Rough figures, taken from calculations and perturbed at random.

Approximate r2SCAN migration barrier (along [0 0 1]) for migration of the Si$_\text{Sn}$–Va$_\text{Sn}$ pair in tin(IV) oxide (P4$_{2}$/mnm, tetragonal, rutile, q=-4): about 2.14 eV.
The approximate r2SCAN prediction for the energy relative to the main interface site (in place of Al, in the interior of Al0.25Ga0.75As) of indium substituted for aluminum or gallium at the interface between Al$_{0.25}$Ga$_{0.75}$As and the GaAs(001) substrate (1.56×10¹⁴ per cm²) is 0.10 eV.
The entry for a hydrogen–beryllium defect pair (H$_\text{i}$–Be$_\text{Al}$) in w-aluminium nitride records the approximate HSE06 binding energy (positive if they attract) (between neutral defects) as about 5.1 eV.
Estimated upper bound on the migration barrier (within the (1 0 0) plane) for diffusion of interstitial tin in aluminium oxide (C2/m, monoclinic, θ-phase, q=+4) (remark: r2SCAN's barrier changed by +0.51 eV from the smaller supercell to the larger, so it may not be converged in the cell's size; In r2SCAN a form with the displaced host atom further from the guest, or the host further rearranged, lies up to 0.4 eV below the lowest compact form; The r2SCAN search in 100 sites also met a path whose top is at only about 1.6 eV) (approximate r2SCAN): about 2.8 eV.
Our approximate r2SCAN+rVV10 with HSE06 band edges estimate of the electron barrier from the lower sheet into the upper for a vertical Mo$_{x}$W$_{1-x}$Te$_{2}$ (x = 0.5)/InSe heterostructure of monolayers is 0.47 eV.
For a Σ13(510) grain boundary in Mo with S for its roomy atom, we find the approximate r2SCAN (Ansatz, on a learned potential's structure, mesh ang: 32) segregation energy per defect to be about -0.51 eV.
The value we adopt for the approximate HSE06 with spin–orbit coupling hole barrier from the first layer into the second of the In$_{x}$Al$_{1-x}$As (x = 0.1875)/In$_{0.6875}$Ga$_{0.3125}$As$_{0.6875}$P$_{0.3125}$ interface (substrate: InP(001)) is about -0.36 eV.
Evaluating the work of separation for a Ti$_{3}$Se$_{4}$(10$\bar{1}$0) (P6$_{3}$/m)/Pd$_{2}$B(110) (Pnnm) stack with approximate r2SCAN+rVV10 gives 1.43 J/m².
With approximate HSE06, the metastable transition level below conduction band (+4/+3) for a phosphorus–lithium defect pair (P$_\text{N}$–Li$_\text{Ga}$) in alpha-gallium mononitride (remark: Li_Ga–P_N(+4) can rearrange into a lower defect; Li_Ga–P_N(+4) has rearranged away from the named sites; Li_Ga–P_N can rearrange into a lower defect) is about 1.30 eV.
Approximate HSE06 puts the metastable transition level above valence band (+7/+6) for C on O's site next to Si on Al's site in alpha-Al2O3 (R-3c) (remark: the host may rearrange around C_O–Si_Al(+7); C_O–Si_Al(+7) may not be converged) at 1.40 eV.
For BaTe$_{2}$(100) (I4/mcm) grown on AlSb(111)B (F$\bar{4}$3m), the approximate r2SCAN+rVV10 with HSE06 band edges valence offset (film less substrate) is 0.03 eV.
The short answer is that the approximate HSE06 binding energy (positive if they attract) (between neutral defects) for a platinum–boron defect pair (Pt$_\text{Si}$–B$_\text{Si}$) in diamond cubic elemental silicon is about 1.2 eV.
For the transition level above valence band (+2/0) of a vacancy–sulfur defect pair (Va$_\text{O}$–S$_\text{O}$) in quartz (silicon(IV) oxide) (P3$_{2}$21, trigonal) (remark: S_O–v_O(+2) has rearranged away from the named sites; S_O–v_O(+2) may not be converged), approximate HSE06 yields 2.6 eV.
Modelling a vertical MoTeSe/ZrSSe heterostructure of monolayers with approximate r2SCAN+rVV10 with HSE06 band edges, one finds that the electron barrier from the lower sheet into the upper is 1.2 eV.
Applied to a nitrogen–magnesium defect pair (N$_\text{O}$–Mg$_\text{Hf}$) in monoclinic hafnium dioxide (P2$_{1}$/c, monoclinic), approximate r2SCAN gives the metastable transition level above valence band (0/-1) as about 1.9 eV.
Approximate HSE06 | a sulfur–boron defect pair (S$_\text{Si}$–B$_\text{Si}$) in diamond cubic elemental silicon (Fd$\bar{3}$m, cubic) | binding energy (positive if they attract) (between neutral defects) | 1.30 eV
Q: What is the approximate r2SCAN lowest energy found relative to the nearest pair (charge -2, 4.02 Å apart) for a nitrogen–aluminum defect pair (N$_\text{O}$–Al$_\text{Hf}$) in monoclinic hafnium dioxide (P2$_{1}$/c, monoclinic)? A: about -0.14 eV.
Approximate r2SCAN (Ansatz, on a learned potential's structure, mesh ang: 32) puts the segregation energy per defect for the C-doped Rh Σ11(332) grain boundary (interstitial site 1, 2-fold cell) at about 0.0 eV.
